ML-r2SCAN predicts that Co92B5Hf3 metallic glass (remark: a learned potential made the glass) has a material density of 9.14 g/cm3.

ML-r2SCAN+rVV10 with HSE06 band edges gives the Ti vacancy (V(Ti)) in RhTiAs in F-43m (in the growth that favours it most) (remark: further charges may be stable) a ΔHf (EF = E_VBM + Eg/2) of 1.41 eV.

ML-r2SCAN gives GaSr3LiAs2S2 in P2/m a bulk modulus B of 49.9 GPa.

ML-r2SCAN+rVV10 gives Cu2CdGeTe4(103) on a silicon(100) substrate (remark: this method failed a lab check) a W_sep of 1.47 J m-2.